# Estimates from a network trained on simulations for known or invented materials (not simulated directly)

## orthorhombic InCaN [Cmcm, #63], (1 3 1) face
ML-r²SCAN results
WF: 3.41 eV

## amorphous Nb<sub>5</sub>Sb<sub>29</sub>Se<sub>66</sub> (at.%)
ML-r2SCAN with HSE06's shift results
remark: a learned potential made the glass; this method failed a lab check
estimated E<sub>Tauc</sub>: 1.24 eV

## orthorhombic Ru<sub>3</sub>SnScSr<sub>2</sub>Na<sub>2</sub> [Pmm2, #25]
ML-r2SCAN, quasi-harmonic to first order results
r2SCAN-calculated average linear thermal expansivity at T = 300 K: 16.7 10⁻⁶/K

## cubic Ni<sub>3</sub>Zn<sub>7</sub>Al<sub>16</sub>Hf<sub>7</sub> [F-43m, #216], (1 1 0) face
ML-r²SCAN results
surface formation energy: 1.63 J/m²

## AlSb/In0.5Al0.5As0.75Sb0.25 on CdS(001)
ML-HSE06 + spin-orbit coupling results
remark: this method failed a lab check
valence-band edge of AlSb above that of In<sub>0.5</sub>Al<sub>0.5</sub>As<sub>0.75</sub>Sb<sub>0.25</sub>: 0.37 eV

## Os (0001) on V<sub>2</sub>C (111)
ML-r2SCAN+rVV10 results
remark: this method failed a lab check
interfacial cleavage energy: 4.48 J/m²

## monoclinic C<sub>6</sub>H<sub>8</sub>Cl<sub>2</sub>N<sub>2</sub>O<sub>2</sub>Zn [Pc, #7]
ML-r2SCAN+rVV10 results
incompressibility: 16.4 GPa

## hexagonal GeAs<sub>2</sub>S<sub>5</sub> [P6<sub>3</sub>/mmc, #194]
ML-HSE06 results
estimated energy band gap: 0.42 eV

## Li3PaSe4 [P2/c]
ML-HSE06 results
ε<sub>∞</sub>: 6.33

## amorphous Al<sub>0.68</sub>B<sub>0.26</sub>Ca<sub>0.06</sub>O<sub>0.36</sub>N<sub>0.74</sub>
ML-r2SCAN+rVV10 results
remark: a learned potential made the glass
Young's modulus (Y): 179 GPa

## BaCaNi10 [Pmmm]
ML-r²SCAN results
enthalpy of formation: 0.02 eV/atom

## SrTi2(AsS4)2 [R-3], (0001) surface, from the bulk band edges
ML-r2SCAN+U results
ionization potential (IP): 5.80 eV

## orthorhombic NbAcO<sub>5</sub> [Pnma, #62], (0 1 1) face
ML-r²SCAN results
ionization potential (IP): 6.23 eV

## monoclinic WNb<sub>3</sub>Na<sub>2</sub>O<sub>12</sub> [P2<sub>1</sub>, #4]
ML-r2SCAN+U results
shear modulus μ: 56 GPa

## amorphous Si48Ba34B18 oxide
ML-r2SCAN+rVV10 results
remark: a learned potential made the glass
gravimetric density: 3.67 g/cc

## BaAu3Sn4 [P4/mmm], (210) surface
ML-r²SCAN results
E<sub>ad</sub> of O using r²SCAN: 0.03 eV